Sc2FeHgO5 (space group Pc) by ML-r2SCAN+U → elastic tensor component C33 218 GPa